# Approximate values from a learned model for materials that may not exist

Q: What does ML-r²SCAN+U give for Ba4Mg7TiO14 (P-4m2, no. 115)?
A: The rigidity modulus is 57 GPa.

Task: estimate the ML-HSE06 result for a nitrogen-on-oxygen substitution in strontium carbonate (SrCO3) (Pmmn, no. 59) (remark: further charges may be stable).
Answer: (0/−1) thermodynamic transition level above the valence band edge 2.8 eV

Q: What does ML-r2SCAN give for the (001) Ta2Nb9V3Si2 surface (P4_122, no. 91)?
A: The work function Φ is 3.9 eV.

Task: estimate the ML-HSE06 result for BaSnNbN3 (Cc).
Answer: optical permittivity ε_opt 6.4